Task: estimate the ML-r2SCAN meta-GGA result for Ti3Ca2Te4O20 (Pm) (remark: without LO-TO splitting).
Answer: top optical phonon 875 cm⁻¹